Throughout this document, values are a machine-learned model's estimates of what the named functional would produce, not calculations or measurements. Some random noise has been added.

Entry for the Zn–Cr complex (Zn_i–Cr_Ge) in diamond-cubic Ge (Fd-3m): ML-HSE06 hybrid DFT pair binding energy for neutral defects (positive if bound) = 1.9 eV.
Result for the zirconium-sodium pair (ZrGe–NaSi) in zinc-blende Si0.5Ge0.5 (chemically ordered alloy), ML-HSE06 hybrid DFT level, pair binding energy (neutral pair from neutral constituents, positive = bound): 2.46 eV.
In the ML-HSE06 hybrid DFT description of interstitial C attached to the P2V complex in Si, the neutral-interstitial binding energy is 3.60 eV.
For a system consisting of a complex of one vacancy and two Te on adjoining lattice sites in diamond-cubic germanium (Fd-3m) with an extra F atom between lattice sites attached (remark: all defects neutral), the ML-HSE06 hybrid DFT incremental interstitial binding energy is 2.0 eV.
For a system consisting of one Co atom in an interstitial position held at a vacancy decorated with one Ge on adjacent substitutional sites in Si, the ML-HSE06 hybrid DFT incremental binding energy (separate cluster and interstitial minus the combined complex, all neutral) is about 4.2 eV.
For a Pt–Ta defect pair (Ptᵢ–Taᵢ) in diamond cubic Si (Fd3̄m), the E_bind (neutral defects, positive means attraction) at the ML-HSE06 hybrid DFT level of theory is about 1.0 eV.
Within the ML-HSE06 hybrid DFT approximation, the pairing energy (energy released on pairing) for neutral pair from neutral constituents for Na on Ge's site next to Na on Si's site in zinc-blende SiGe (F-43m, an ordered alloy) takes the value 2.6 eV.
Going by ML-HSE06 hybrid DFT, the E_bind for neutral pair from neutral constituents (energy cost of separating the pair) for H_Si–Be_Si in silicon (Si) should be 1.78 eV.
For the Ta_i defect trapped by the Be3V cluster in elemental silicon (Si), the ML-HSE06 hybrid DFT interstitial binding energy (relative to the existing neutral cluster and a distant neutral interstitial, positive if bound) is 2.4 eV.
In the case of an interstitial vanadium atom bound to a monovacancy with one Ga substituted in its first shell in diamond-cubic Ge (Fd-3m), the sequential binding energy (energy with which the preformed neutral cluster holds one further neutral interstitial) from ML-HSE06 hybrid DFT is 3.1 eV.
Going by ML-HSE06 hybrid DFT, the binding energy (positive if they attract) (between neutral defects) for an antimony–boron defect pair (Sb(Ge)–B(i)) in α-germanium should be about 0.24 eV.
Question: For the Sc–C complex (Sc_Si–C_i) in silicon, what is the binding energy of the complex for neutral defects (positive = bound) in ML-HSE06 hybrid DFT? Answer: 2.3 eV.
With the ML-HSE06 hybrid DFT functional, the binding energy for neutral defects (energy released on pairing) for the Te(Si)–Y(Si) center in Si works out to 2.2 eV.
Here the E<sub>b</sub> for neutral pair from neutral constituents (positive = bound) for Sr on Ge's site next to Zr on Ge's site in diamond-cubic Ge (Fd-3m) is given by ML-HSE06 hybrid DFT as about 2.51 eV.
In ML-HSE06 hybrid DFT, the binding energy (positive if they attract) (between neutral defects) associated with the Na_i-S_Si complex in Si is 0.94 eV.
In the ML-HSE06 hybrid DFT description of a defect pair of substitutional lithium and substitutional beryllium in diamond cubic silicon (Fd3̄m, #227), the association energy for neutral defects (energy cost of separating the pair) is 1.5 eV.
